Machine-learning estimates, not calculations

compound, theory, remark, work of separation [J/m²]
fcc Co (100)/2H-AgAlO2 (11-20), surrogate r²SCAN+rVV10, this method failed a lab check: work of separation, 1.62
α-Pt2Si (100)/cubic PbTiO3 (100), surrogate r²SCAN+rVV10, this method failed a lab check: work of separation, 1.22
cubic Ca (100)/hexagonal LiPd (10-11), surrogate r²SCAN+rVV10, -, 1.63
tetragonal MoO2 (100)/C49 ZrSi2 (010), surrogate r²SCAN+rVV10, -, 2.45
orthorhombic ZrSi (111)/orthorhombic ZnSiN2 (010), surrogate r²SCAN+rVV10, this method failed a lab check: work of separation, 1.94
orthorhombic BaZnF4 (010)/monoclinic AlWO4 (20-1), surrogate r²SCAN+rVV10, -, 0.5
hexagonal SrPd5 (10-10)/hexagonal Ti2AlC (0001), surrogate r²SCAN+rVV10, -, 4.95
orthorhombic LaYO3 (001)/stannite Cu2CdGeTe4 (110), surrogate r²SCAN+rVV10, -, 0.97